Rough figures, taken from calculations and perturbed at random.

We report the approximate r2SCAN meta-GGA E_bind (> 0 is attractive) for (Ge_Al–H_i) (q = -1) from Ge_Al (q = 0) + H_i (q = -1) for a Ge-for-Al substitution complexed with interstitial H (Ge_Al–H_i) in sapphire (Al2O3) as about 1.9 eV.
Using approximate HSE06 hybrid DFT, we find that the E_bind (> 0 is attractive) for n-type limit, E_F = E_c for a N-for-P substitution complexed with a N-for-P substitution (N_P–N_P) in cubic InP (F-43m) is about 0.2 eV.
Question: For a Lu-for-Hf substitution complexed with a Lu-for-Hf substitution (Lu_Hf–Lu_Hf) in monoclinic HfO2 (P2_1/c) (remark: the host may rearrange around Lu_Hf–Lu_Hf(+1); a lower state of Lu_Hf–Lu_Hf(+1) may be missing), what is the E_bind (> 0 is attractive) for Fermi level at the host's own trapped hole's level in approximate HSE06 hybrid DFT? Answer: 1.29 eV.
For a system consisting of a La-for-Zr substitution complexed with an Y-for-Zr substitution (La_Zr–Y_Zr) in monoclinic HfZrO4 (Pc, chemically ordered alloy) (remark: the host may rearrange around La_Zr–Y_Zr(+1); the host may rearrange around La_Zr(+1)), the approximate HSE06 hybrid DFT E_bind (> 0 is attractive) for (La_Zr–Y_Zr) (q = +1) from La_Zr (q = +1) + Y_Zr (q = 0) is 0.9 eV.
With approximate HSE06 hybrid DFT, the E_bind (> 0 is attractive) for n-type limit, E_F = E_c for substitutional In complexed with substitutional Si (In_Ge–Si_Ge) in diamond-cubic Ge is -0.2 eV.
The table lists the approximate HSE06 hybrid DFT E_bind (> 0 is attractive) for n-type limit, E_F = E_c for an Al-for-Ti substitution complexed with a F-for-O substitution (Al_Ti–F_O) in anatase (TiO2) as 0.07 eV.
The approximate HSE06 hybrid DFT result for the E_bind (> 0 is attractive) for (N_O–Y_Hf) (q = +1) from N_O (q = +2) + Y_Hf (q = -1) of a N-for-O substitution complexed with an Y-for-Hf substitution (N_O–Y_Hf) in orthorhombic HfO2 (Pca2_1) is about 0.77 eV.
The E_bind (> 0 is attractive) for (Ga_Si–Si_C) (q = +5) from Ga_Si (q = 0) + Si_C (q = +1) + 4 h⁺ for a Ga-for-Si substitution complexed with Si on the C site (Ga_Si–Si_C) in 4H-SiC (remark: Ga_Si–Si_C(+5) can rearrange into a lower defect; Ga_Si–Si_C(+5) may not be converged; Ga_Si–Si_C can rearrange into a lower defect), according to approximate HSE06 hybrid DFT, is 1.80 eV.
The approximate HSE06 hybrid DFT E_bind (> 0 is attractive) for (Hf_Si–V_Si) (q = -4) from Hf_Si (q = 0) + V_Si (q = -4) for a Hf-for-Si substitution complexed with a Si vacancy (Hf_Si–V_Si) in β-Si3N4 (remark: Hf_Si–v_Si(-4) may not be converged; Hf_Si–v_Si can rearrange into a lower defect; v_Si(-4) may not be converged; v_Si can rearrange into a lower defect) is about 2.06 eV.
System: a Be-for-Si substitution complexed with a F-for-C substitution (Be_Si–F_C) in 4H-SiC (P6_3mc); functional: approximate r2SCAN meta-GGA; E_bind (> 0 is attractive) for (Be_Si–F_C) (q = +1) from Be_Si (q = -2) + F_C (q = +3): about 4.53 eV.
Evaluating the E_bind (> 0 is attractive) for (Hf_La–V_O) (q = +3) from Hf_La (q = +1) + V_O (q = +2) for Hf on La's site next to a vacancy of O in hexagonal La2O3 (P-3m1) with approximate r2SCAN meta-GGA gives 1.05 eV.
In the case of a Cl-for-C substitution complexed with a vanadium-for-Si substitution in 4H-SiC (P6_3mc), the E_bind (> 0 is attractive) for (Cl_C–vanadium_Si) (q = +1) from Cl_C (q = +2) + vanadium_Si (q = -1) from approximate HSE06 hybrid DFT is about 2.07 eV.
The approximate HSE06 hybrid DFT E_bind (> 0 is attractive) for n-type limit, E_F = E_c for Zn on In's site next to a vacancy of In in zinc-blende InP (F-43m) (remark: Zn_In–v_In can rearrange into a lower defect; v_In can rearrange into a lower defect) is about -0.77 eV.
The entry for a B-for-Si substitution complexed with a B-for-Si substitution (B_Si–B_Si) in 4H-SiC records the approximate HSE06 hybrid DFT E_bind (> 0 is attractive) for p-type limit, E_F = E_v as about 0.96 eV.
Our approximate HSE06 hybrid DFT estimate of the E_bind (> 0 is attractive) for (C_O–N_O) (q = +1) from C_O (q = +2) + N_O (q = -1) for a C-for-O substitution complexed with a N-for-O substitution (C_O–N_O) in monoclinic Ga2O3 (remark: the host may rearrange around C_O(+2)) is 2.77 eV.
